Pt4Pd10Cl21 (space group C2/m) by ML-r2SCAN meta-GGA -> minimum plasma frequency 0.25 eV
orthorhombic Li3TlGa2O6 (space group Pmc2_1) by ML-PBEsol+U -> total infrared intensity 7431 km/mol
triclinic Na2Cu2Ge4O11 (space group P-1) by ML-r2SCAN and HSE06 -> intensity of the strongest infrared line 1653 km/mol
Y3AlPo6 (space group Cmc21) by ML-r2SCAN meta-GGA -> thin-film piezo coefficient e31f (max.) 0.221 C/m2
rhombohedral PtTe(0001) with an orthorhombic W2C(010) overlayer, lattice match 2 by ML-r2SCAN+rVV10 -> work function of W2C minus that of PtTe -0.10 eV
trigonal Sc6O (space group P-31c) by ML-r2SCAN meta-GGA -> ΘD from the first moment of the phonon DOS 401 K
W4Sc2ON (space group P-3m1) by ML-r2SCAN meta-GGA -> cohesive energy Ec 6.90 eV per atom
monoclinic Na2FeCoNi3O11 (space group P2/m) by ML-r2SCAN meta-GGA -> predicted direct-gap volume deformation potential aV 0.35 eV